Within ML-r2SCAN with HSE06 band edges, a substitutional Gd impurity at the La site (GdLa) in LaYGa2O6 (Fddd) (Δμ at the growth limit of lowest defect ΔHf) (remark: further charges may be stable) is found to have a defect formation energy at mid-gap of -0.07 eV. Interstitial Rb in Rb2Sn2BiAs (Amm2) (in the growth that favours it most) was studied in ML-r2SCAN+rVV10 with HSE06 band edges (remark: further charges may be stable), where its defect formation energy at mid-gap equals 1.16 eV.